Approximate values from a learned model for materials that may not exist (not simulated directly):

Li₂AgInF₆ [Fm3̄m] by ML-r2SCAN shifted to the HSE06 gap -> onset of direct absorption at 1 per μm 5.10 eV